crystal  symmetry  theory  remark  result
Sn3BN5  Pnma  ML-r²SCAN  -  hole mass 1.51 m_e
Mn4In8CuPd3Rh2  Cmmm  ML-r²SCAN  -  predicted band gap 0.00 eV
cubic CoAl (100)/tetragonal CuGaS2 (101)  -  ML-r2SCAN+rVV10 with HSE06 band edges  this method failed a lab check  electron barrier 1.15 eV
Rb4Ca2Pa2Fe2S11  Imm2  ML-r2SCAN+rVV10  -  hole mass 12.0 m_e